Machine-learning estimates, not calculations

formula  symmetry  case  functional  remark  result
monoclinic gallium oxide  -  Ga–Mo defect pair (Ga(i)–Mo(Ga))  ML-predicted hybrid DFT (HSE06)  shallow levels aren't counted  E(4+/3+) - E_VBM 1.75 eV
hexagonal lanthanum oxide  P-3m1  Cu–Sb defect pair (Cu(i)–Sb(La))  estimated hybrid DFT (HSE06)  shallow levels aren't counted  E(-/3-) - E_VBM 4.66 eV
silicon (Si)  -  S–Pd defect pair (S(Si)–Pd(Si))  estimated hybrid DFT (HSE06)  shallow levels aren't counted  E(+/0) - E_VBM 0.67 eV
gallium arsenide (GaAs)  -  C–F defect pair (C(i)–F(As))  ML-estimated hybrid DFT (HSE06)  shallow levels aren't counted  E(0/-) - E_VBM 1.21 eV
gallium nitride (GaN)  -  F–C defect pair (F(i)–C(Ga))  ML-hybrid DFT (HSE06)  shallow levels aren't counted  E(+/0) - E_VBM 0.93 eV
molybdenite (molybdenum disulfide)  P63/mmc  F–C defect pair (F(i)–C(Mo))  surrogate hybrid DFT (HSE06)  shallow levels aren't counted  E(-/2-) - E_VBM 1.03 eV
ferroelectric orthorhombic hafnium oxide  -  complex of vanadium at an interstitial site and Fe on the Hf site  ML-predicted hybrid DFT (HSE06)  shallow levels aren't counted  E(+/0) - E_VBM 3.24 eV
indium phosphide (InP)  -  Na–W defect pair (Na(i)–W(In))  estimated hybrid DFT (HSE06)  shallow levels aren't counted  E(+/0) - E_VBM 1.27 eV